Surrogate-model predictions

Crystal & Theory & Remark & Work of separation [J/m²] \\
\hline
trigonal Sc₂C (10-10)/cubic HoHg (111) & surrogate r²SCAN+rVV10 & - & 2.27 \\
cubic Ge (100)/trigonal Te (10-10) & surrogate r²SCAN+rVV10 & - & 0.83 \\
cubic Al (100)/cubic YbIn (111) & surrogate r²SCAN+rVV10 & - & 2.02 \\
cubic Ag (111)/hexagonal AgCoO₂ (0001) & surrogate r²SCAN+rVV10 & this method failed a lab check: work of separation & 2.12 \\
Pm-3m YbIn(100) on P63/mmc LaSeF(10-10) & surrogate r²SCAN+rVV10 & this method failed a lab check: work of separation & 0.99 \\
cubic YbIn (110)/cubic DyNiSb (100) & surrogate r²SCAN+rVV10 & this method failed a lab check: work of separation & 1.93 \\
cubic Ac (111)/tetragonal Ba₂OTe (001) & surrogate r²SCAN+rVV10 & this method failed a lab check: work of separation & 0.54 \\
cubic Sr₃SnO (100)/cubic CuS₂ (100) & surrogate r²SCAN+rVV10 & - & 2.02 \\